Estimated by a model fitted to DFT

crystal	symmetry	system	method	result
theta-Al2O3	C2/m	C on Al's site next to Hf on Al's site	ML-estimated HSE06	E_bind (energy cost of separating the pair) for (C_Al-Hf_Al)′′ from C_Al′ + Hf_Al′ 2.18 eV
2H-AlN	-	Mg–Mn defect pair (MgAl–MnAl)	ML-estimated HSE06	E_bind (energy cost of separating the pair) for (Mg_Al-Mn_Al)′′ from Mg_Al′ + Mn_Al′ -0.56 eV
4H-SiC	P63mc	Si–vacancy defect pair (SiC–VSi)	ML-predicted HSE06	E_bind (energy cost of separating the pair) for (Si_C-V_Si)••• from Si_C• + V_Si× + 2 h⁺ 3.55 eV
monoclinic HfO2	P21/c	P–Ta defect pair (PO–TaHf)	ML-estimated HSE06	E_bind (energy cost of separating the pair) for n-type limit, E_F = E_c 0.34 eV
baddeleyite (ZrO2)	-	Li–Nb defect pair (LiZr–NbZr)	ML-predicted HSE06	E_bind (energy cost of separating the pair) for neutral pair from neutral constituents 3.11 eV
C	Fd-3m	Sb–Cr defect pair (Sb_C–Cr_i)	ML-predicted HSE06	E_bind (energy cost of separating the pair) for (Sb_C-Cr_i)••• from Sb_C• + Cr_i•• -1.41 eV
diamond cubic Si	-	Cu–F defect pair (Cu_i–F_i)	surrogate HSE06	E_bind (energy cost of separating the pair) for (Cu_i-F_i)•• from Cu_i• + F_i• -0.2 eV
Si2N2O	Cmc21	Ge–W defect pair (GeSi–WSi)	estimated HSE06	E_bind (energy cost of separating the pair) for (Ge_Si-W_Si)× from Ge_Si× + W_Si× 0.19 eV